Surrogate-model predictions

| Formula | Theory | Remark | Work of separation [J/m²] |
|---|---|---|---|
| film of ScRh3 (110) on GaP (110) | surrogate r2SCAN+rVV10 | this method failed a lab check: work of separation | 3.35 |
| film of Cu15Si4 (110) on HoRh (110) | surrogate r2SCAN+rVV10 | - | 3.11 |
| film of Nb3Pt (111) on TmIn3 (111) | surrogate r2SCAN+rVV10 | - | 3 |
| film of LiTl (110) on AcH2 (111) | surrogate r2SCAN+rVV10 | - | 0.96 |
| film of Nb3Al2C (100) on NbC (100) | surrogate r2SCAN+rVV10 | - | 3.19 |
| film of HfB2 (11-20) on Ta2Se (001) | surrogate r2SCAN+rVV10 | - | 1.14 |
| film of Cu2GeTe3 (121) on ZrMo2 (111) | surrogate r2SCAN+rVV10 | - | 3.31 |
| film of SiC (111)B [F-43m] on Cs2GeF6 (111) | surrogate r2SCAN+rVV10 | - | 0.81 |
| Pb (001) bonded to rock salt-structured VN (110) | surrogate r2SCAN+rVV10 | this method has passed no lab check, and failed one on pairs that react | 1.36 |
| film of Bi (0001) on GaP (100) | surrogate r2SCAN+rVV10 | this method failed a lab check: work of separation | 0.48 |
| film of TaAs2 (10-1) on InTe (100) | surrogate r2SCAN+rVV10 | - | 0.71 |
| Cmc21 Ca3Ti2O7(110) on Pna21 MgSiN2(010) | surrogate r2SCAN+rVV10 | - | 2.09 |
| film of NdCd (110) on Zr3AlN (010) | surrogate r2SCAN+rVV10 | - | 2.65 |
| film of Sb (0001) on Pt2B (10-10) | surrogate r2SCAN+rVV10 | - | 1.24 |
| film of ScB2 (11-20) on NdGa2 (0001) | surrogate r2SCAN+rVV10 | - | 2.83 |
| Ir(001) on CoSi2(111) (fluorite structure) | surrogate r2SCAN+rVV10 | this method has passed no lab check, and failed one on pairs that react | 4.92 |